Values estimated by a neural network for possibly hypothetical materials (not first-principles results).

Calculations on Li2S (P-1) with ML-DFT (r2SCAN) yield a h⁺ polaron eff. mass of 3.0 m_e.
Calculations on cubic B3 Ba4 N6 Sr1 (Im-3m) with ML-DFT (r2SCAN) yield an RMS Fermi velocity of 2.1 ×10⁵ m/s.
With ML-DFT (r2SCAN), we obtain for Y2MnTe9 (Cmmm) a saturation magnetization of 0.00 T.
Calculations on Cs2Rb2CdSb2 (P1) with ML-hybrid DFT (HSE06) yield an estimated minimum direct band gap with spin-orbit coupling of 1.3 eV.
With ML-DD-r²SCANH with spin-orbit coupling, we obtain for orthorhombic Ag2 Cs1 S3 Se1 V1 (Ama2) a DD-r²SCANH direct–fundamental gap difference E_g,dir − E_g of 0.17 eV.
Calculations on monoclinic I3 In1 O17 Tb2 V2 (P2_1) with ML-DFT (r2SCAN) yield a vibrational frequency with the highest IR intensity of 725 cm^-1.
Calculations on orthorhombic Ge1 Mn1 Sc4 (Cmmm) with ML-DFT (r2SCAN) yield a magnitude of the spin polarization at the Fermi level of 1 %.
With ML-DFT (r2SCAN), we obtain for monoclinic Al1 Ga1 O8 V4 (C2/c) a lower limit of lattice thermal conductivity of 1.9 W/(m·K).